{"formula": "C2H5ClN6PbS", "sg": "P2_1/c", "xc": "ML-r²SCAN+rVV10", "effective hole mass [m_e]": 4.1}